Li3NpPu2Se6 in No. 12, V_Li center, at the chemical potential limit most favorable to the defect
functional: ML-r²SCAN+rVV10 with HSE06 band edges
remark: further charges may be stable
formation energy with Fermi level in mid gap: 0.05 eV

Al2BiP in I-42d, Mg on Al's site
functional: an ML model of the study of a defect (r²SCAN+rVV10, against HSE06's band edges)
remark: further charges may be stable
defect's formation energy in mid-gap, under the growth that favours it: 0.73 eV

ZnInSbTe in No. 160, V_Te center
functional: an ML model of the study of a defect (r²SCAN+rVV10, against HSE06's band edges)
remark: further charges may be stable
defect's formation energy in mid-gap, under the growth that favours it: 1.80 eV

Sr3P14 in No. 14, Si_P center, at the chemical potential limit most favorable to the defect
functional: ML-r²SCAN with HSE06 band edges
remark: further charges may be stable
formation energy with Fermi level in mid gap: 1.12 eV

MgAl2O4 in Pnma, Mn on Al's site, in the growth that favours it most
functional: ML-r²SCAN with HSE06 band edges
remark: further charges may be stable
formation energy with Fermi level in mid gap: 0.41 eV

ordered GaSb0.25As0.75 in No. 215, Si_Ga center, at the chemical potential limit most favorable to the defect
functional: ML-r²SCAN+rVV10 with HSE06 band edges
remark: further charges may be stable
formation energy with Fermi level in mid gap: 0.45 eV

Rb2Rh2NpS6 in No. 12, V_S center, at the chemical potential limit most favorable to the defect
functional: ML-r²SCAN+rVV10 with HSE06 band edges
remark: further charges may be stable
formation energy with Fermi level in mid gap: 1.69 eV

Rb3PS4 in No. 62, S_P center, at the chemical potential limit most favorable to the defect
functional: ML-r²SCAN+rVV10 with HSE06 band edges
remark: further charges may be stable
formation energy with Fermi level in mid gap: 1.52 eV

SrZn4Se5 in No. 160, La_Sr center, at the chemical potential limit most favorable to the defect
functional: ML-r²SCAN with HSE06 band edges
remark: further charges may be stable
formation energy with Fermi level in mid gap: -0.38 eV

Bi2W2Se5(WSe3)2 in No. 14, W_Bi center, at the chemical potential limit most favorable to the defect
functional: ML-r²SCAN with HSE06 band edges
remark: further charges may be stable
formation energy with Fermi level in mid gap: 3.12 eV

ordered BaSe0.8Te0.2 in No. 71, F_Se center, at the chemical potential limit most favorable to the defect
functional: ML-r²SCAN+rVV10 with HSE06 band edges
remark: further charges may be stable
formation energy with Fermi level in mid gap: -0.38 eV

Cs2CdGeSe4 in No. 35, Se_Cd center, at the chemical potential limit most favorable to the defect
functional: ML-r²SCAN+rVV10 with HSE06 band edges
remark: further charges may be stable
formation energy with Fermi level in mid gap: 0.96 eV

BaSnO3 in No. 19, Sn_i center, at the chemical potential limit most favorable to the defect
functional: ML-r²SCAN with HSE06 band edges
remark: further charges may be stable
formation energy with Fermi level in mid gap: 1.33 eV

CsRbInSb2 in No. 62, V_Sb center, at the chemical potential limit most favorable to the defect
functional: ML-r²SCAN+rVV10 with HSE06 band edges
remark: further charges may be stable
formation energy with Fermi level in mid gap: 0.95 eV

Rb3AgSi4 in No. 21, V_Rb center, at the chemical potential limit most favorable to the defect
functional: ML-r²SCAN with HSE06 band edges
remark: further charges may be stable
formation energy with Fermi level in mid gap: 0.69 eV

YLaSe3 in No. 160, Se_La center, at the chemical potential limit most favorable to the defect
functional: ML-r²SCAN+rVV10 with HSE06 band edges
remark: further charges may be stable
formation energy with Fermi level in mid gap: 1.54 eV

Zn3BeO4 in No. 31, Cu_Zn center, at the chemical potential limit most favorable to the defect
functional: ML-r²SCAN with HSE06 band edges
remark: further charges may be stable
formation energy with Fermi level in mid gap: 0.69 eV

Zr2Pt2GaSb in I-42d, C on Sb's site, in the growth that favours it most
functional: ML-r²SCAN with HSE06 band edges
remark: further charges may be stable
formation energy with Fermi level in mid gap: 5.22 eV

Ba4In2Te2Se5 in No. 127, K_Ba center
functional: an ML model of the study of a defect (r²SCAN+rVV10, against HSE06's band edges)
remark: further charges may be stable
defect's formation energy in mid-gap, under the growth that favours it: -0.18 eV

Ca2In3CuHg6O12 in No. 38, Al_Hg center, at the chemical potential limit most favorable to the defect
functional: ML-r²SCAN with HSE06 band edges
remark: further charges may be stable
formation energy with Fermi level in mid gap: 3.06 eV

BiTa7O19 in No. 188, I_O center, at the chemical potential limit most favorable to the defect
functional: ML-r²SCAN with HSE06 band edges
remark: further charges may be stable
formation energy with Fermi level in mid gap: 1.58 eV

Ca2RhNbO6 in No. 14, C_O center
functional: an ML model of the study of a defect (r²SCAN, against HSE06's band edges)
remark: further charges may be stable
defect's formation energy in mid-gap, under the growth that favours it: 6.92 eV

BaTe in No. 225, V_Te center, at the chemical potential limit most favorable to the defect
functional: ML-r²SCAN+rVV10 with HSE06 band edges
remark: further charges may be stable
formation energy with Fermi level in mid gap: -0.65 eV

FrK2Cu3As2 in No. 166, Cu_Fr center, at the chemical potential limit most favorable to the defect
functional: ML-r²SCAN with HSE06 band edges
remark: further charges may be stable
formation energy with Fermi level in mid gap: 1.34 eV